{"compound": "BeAlMoO4", "space_group": "Cmc21", "method": "ML-r²SCAN+U and HSE06", "high-frequency relative permittivity": 3.96}
{"compound": "AgCrO4", "space_group": "Cmcm", "method": "ML-HSE06", "high-frequency relative permittivity": 6.87}
{"compound": "TlFeBr3", "space_group": "Pnma", "method": "ML-HSE06", "high-frequency relative permittivity": 4.55}
{"compound": "LaWN3", "space_group": "Ama2", "method": "ML-HSE06", "high-frequency relative permittivity": 7.57}
{"compound": "Ba3Zn5Sc2O11", "space_group": "F-43m", "method": "ML-r²SCAN", "high-frequency relative permittivity": 4.09}
{"compound": "BaZnSb2O5", "space_group": "P4mm", "method": "ML-r²SCAN", "high-frequency relative permittivity": 4.69}
{"compound": "Ba2YNbO6", "space_group": "P21/c", "method": "ML-r²SCAN", "high-frequency relative permittivity": 4.46}
{"compound": "NiZrO4", "space_group": "P-1", "method": "ML-HSE06", "high-frequency relative permittivity": 6.53}
{"compound": "ZnIn2Se2S2", "space_group": "Pnma", "method": "ML-HSE06", "high-frequency relative permittivity": 6.23}
{"compound": "AgZn2InS4", "space_group": "I-42m", "method": "ML-r²SCAN and r²SCAN+rVV10", "high-frequency relative permittivity": 5.94}
{"compound": "Al2DyNdO6", "space_group": "P21/c", "method": "ML-r²SCANh", "high-frequency relative permittivity": 3.86}
{"compound": "BaPa2S6", "space_group": "P-31m", "method": "ML-r²SCAN and r²SCAN+rVV10", "high-frequency relative permittivity": 5.57}
{"compound": "MgP2O6", "space_group": "P-31m", "method": "ML-HSE06", "high-frequency relative permittivity": 2.96}
{"compound": "BeZrO3", "space_group": "R-3c", "method": "ML-HSE06", "high-frequency relative permittivity": 3.88}
{"compound": "CuLaS2", "space_group": "P3m1", "method": "ML-r²SCAN", "high-frequency relative permittivity": 7.62}
{"compound": "Al2ZnHg2Se6", "space_group": "C2/m", "method": "ML-HSE06", "high-frequency relative permittivity": 6.79}
{"compound": "Sr2GaO3Br", "space_group": "P4/nmm", "method": "ML-HSE06", "high-frequency relative permittivity": 3.50}
{"compound": "H22C17N4O12", "space_group": "P21", "method": "ML-HSE06", "high-frequency relative permittivity": 2.64}
{"compound": "RbNa2AsS4", "space_group": "I-42m", "method": "ML-r²SCAN", "optical dielectric constant calculated with r2SCAN": 3.68}
{"compound": "BaPtIrO6", "space_group": "P312", "method": "ML-r²SCAN and HSE06", "high-frequency relative permittivity": 6.50}
{"compound": "Ca3ZnCoO6", "space_group": "Cmcm", "method": "ML-HSE06", "high-frequency relative permittivity": 4.69}
{"compound": "Ca3Cd2Cu2As4", "space_group": "P-3m1", "method": "ML-r²SCAN", "high-frequency relative permittivity": 11.9}
{"compound": "FeP2S6", "space_group": "C2", "method": "ML-HSE06", "high-frequency relative permittivity": 8.4}
{"compound": "Ba2Mg2TlZn12As11", "space_group": "P63/mmc", "method": "ML-r²SCAN", "optical dielectric constant calculated with r2SCAN": 13.8}